Estimates, from a fitted model

InCoO3 (room temperature) — ML-estimated formation enthalpy: -1.6 eV/atom